Surrogate-model predictions

Within surrogate hybrid DFT (HSE06), Ta$_{\mathrm{Hf}}$-B$_{\mathrm{Hf}}$ in o-hafnium(IV) oxide [Pca2$_1$, #29] (remark: shallow levels aren't counted) is found to have a transition level (8-/6-) above E$_v$ of 6.03 eV.